Approximate values from a learned model for known or invented materials (not calculations):

Task: estimate the ML-r2SCAN+rVV10 with HSE06 band edges result for the rhombohedral CaCO3(0001)/tetragonal Ba2HfS4(110) heterointerface.
Answer: valence band offset (CaCO3 relative to Ba2HfS4) -1.68 eV

Q: What does ML-r2SCAN+rVV10 give for Rh(111) on CoSi(110) (FeSi structure) (remark: this method failed a lab check)?
A: The work of separation W_sep is 4.32 J/m².